Task: estimate the ML-r2SCAN+rVV10 result for Ca4SbAsO [I4mm, No. 107] (remark: without LO-TO splitting).
Answer: highest-frequency Γ mode without LO–TO splitting 381 cm-1

Task: estimate the ML-r2SCAN+rVV10 result for Sr3P2 [Pnma, No. 62] (remark: without LO-TO splitting).
Answer: highest-frequency Γ mode without LO–TO splitting 264 cm-1

Task: estimate the ML-r2SCAN result for Mg3SiO5 [P63mc, No. 186] (remark: without LO-TO splitting).
Answer: highest-frequency Γ mode without LO–TO splitting 1055 cm-1

Q: What does ML-r2SCAN give for Na8Pd4TeS7 [P1, No. 1] (remark: without LO-TO splitting)?
A: The highest-frequency Γ mode without LO–TO splitting is 332 cm-1.

Q: What does ML-r2SCAN+U give for BaCaAgF6 [P-31c, No. 163] (remark: without LO-TO splitting)?
A: The highest-frequency Γ mode without LO–TO splitting is 444 cm-1.

Task: estimate the ML-r2SCAN result for Li4CrPaO6 [P1, No. 1] (remark: without LO-TO splitting).
Answer: highest-frequency Γ mode without LO–TO splitting 681 cm-1

Task: estimate the ML-r2SCAN result for Ag2ZnSiTe4 [I-4, No. 82] (remark: without LO-TO splitting).
Answer: highest-frequency Γ mode without LO–TO splitting 329 cm-1

Task: estimate the ML-r2SCAN+U result for Pb2Cu9O8 [P-1, No. 2] (remark: without LO-TO splitting).
Answer: highest-frequency Γ mode without LO–TO splitting 656 cm-1